Output of a DFT surrogate.

[ML-r²SCAN] SrAs2O4 in C2/m, (40-3) surface, from the bulk band edges: valence band maximum below the vacuum level = 5.85 eV
[ML-r²SCAN] Cu2Sc2S5 in Pna21: estimated bandgap = 0.18 eV
[ML-r²SCAN+rVV10] BiGa3O6 in Pbca: ΔHf = -1.94 eV/atom
[ML-r²SCAN] Lu4MgN3 in P63/mmc, (21-30) surface: workfunction = 2.81 eV
[ML-HSE06] InGa2AlS4 in P3m1, (11-20) surface, from the bulk band edges: valence band maximum below the vacuum level = 5.84 eV
[ML-r²SCAN] SrHg3 in P63/mmc: plasma energy ħω_p = 5.19 eV
[ML-r²SCAN] K2LiCoH6 in P-3m1: electron band mass = 1.09 m_e
[ML-r²SCAN+rVV10 with HSE06 band edges] ZrC(100)/1L GeSe junction (remark: this method failed a lab check): Ec − EF at the interface = 1.08 eV
[ML-r²SCAN+rVV10 with HSE06 band edges] SrO(001)–W(110) interface: Ec − EF at the interface = 1.49 eV
[ML-r²SCAN+rVV10] Zr-terminated CaZrO3(010)–AgMg(110) interface (remark: this method failed a lab check): work of interfacial separation per unit area = 1.12 J/m²
[ML-r²SCAN] melt-quenched amorphous (Ga2O3)0.28(In2O3)0.235(SnO2)0.258(HfO2)0.227 (remark: a learned potential made the glass): low-frequency dielectric constant = 14.8
[ML-r²SCANh] Th3CO4 in R-3m: ΔHf = -3.27 eV/atom
[ML-r²SCAN with HSE06 band edges] Au2Pb on Si(001) (remark: this method failed a lab check): Ec − EF at the interface = 0.66 eV
[ML-r²SCAN] HfScNi2Os4Pd3 in R-3m: plasma energy ħω_p = 3.59 eV
[ML-r²SCAN] RbLaGe(CN2)4 in I-4: hole effective mass = 4.2 m_e
[ML-r²SCAN with HSE06 band edges] TiN in contact with Ge(110) (remark: this method failed a lab check): Ec − EF at the interface = 0.65 eV
[ML-r²SCAN] Ni in Fm-3m, dilute Se solute: dissolution energy from the elemental solute = 0.60 eV
[ML-r²SCAN+rVV10] CsSe3S3 in P-1: hole effective mass = 1.68 m_e
[an ML model of a learned potential] amorphous Ge22Ga26Se52: density = 4.65 g/cm3
[ML-r²SCAN+rVV10 with HSE06 band edges] F-43m AgI(110) on Pnma Rb2ZnCl4(001): valence-band offset (AgI minus Rb2ZnCl4) = 1.97 eV
[an ML model of a learned potential] amorphous Sc55Si45 oxynitride with 22% N: density = 3.27 g/cm3
[ML-r²SCAN] TiMo7 in I-42m, (110) surface: surface energy σ = 3.16 J/m²
[ML-r²SCAN] CuFeCr4O8 in F-43m: electron band mass = 6.6 m_e
[ML-r²SCAN] Li2YZr3Al8Au6 in Pm, (10-1) surface: surface energy σ = 1.42 J/m²